Approximate values: calculated results with some random noise added.

In the approximate HSE06 (VASP, unrelaxed, k points: 2) description of Ga substituting for Ge in plane 1 at the interface of amorphous Ti₀.₅₀(Si,Ge)0.50 on Si₀.₅Ge₀.₅ (site 4, with 3 Ti, 2 Ge and 1 Si neighbors, sample 9), the impurity segregation energy from the bulk is -0.55 eV.
For the interface between WNi₄ and InGaAs₂(001) (remark: this method failed its lab check), approximate r²SCAN with HSE06 band edges gives the EF − Ev at the interface as about 0.39 eV.
The predicted upper bound on the 3D migration barrier for Fe migration by the interstitial mechanism in BeO (P63mc, wurtzite, charge 0, unpaired electrons: 2), using approximate r2SCAN, is about 0.58 eV.
With the approximate r2SCAN functional, the metastable (0/-) acceptor level above the valence band for Ca on Al's site next to interstitial H in wurtzite AlN (P63mc) works out to about 4.45 eV.
Approximate HSE06 puts the bulk-to-interface segregation energy ΔE_seg (In₀.₅Ga₀.₅As bulk reference) for N in place of As or P at the interface of In0.5Ga0.5As on InP(001) (1.43×10¹⁴ per cm²) at -0.13 eV.
The approximate r²SCAN (VASP, relaxed) value of the impurity segregation energy from the bulk for the As-on-Si defect in atomic layer 4 (site 1, next to 4 Si atoms) of the Si/amorphous Ti₀.₅₀Si₀.₅₀ junction, wide sample 6 is about -0.7 eV.
As for the complex formed by niobium replacing hafnium and interstitial fluorine in baddeleyite-type HfO₂ (remark: Nb_Hf–F_i can rearrange into a lower defect; the host may rearrange around F_i(0); F_i can rearrange into a lower defect), the E_bind (neutral defects, positive if bound) with approximate HSE06 comes out at about 2.96 eV.
For indium interstitial migration in corundum Al₂O₃ (R-3c, #167, 3+ charge state), approximate HSE06 gives the migration barrier in all three dimensions as 3.1 eV.
